Q: What does ML-r2SCAN+rVV10 shifted to the HSE06 gap give for Bi2MgO4 [P4_2/mbc, no. 135]?
A: The reciprocal dispersive power is 18.

Task: estimate the ML-r2SCAN shifted to the HSE06 gap result for Cs4CaAs6O18 [P31c, no. 159].
Answer: reciprocal dispersive power 51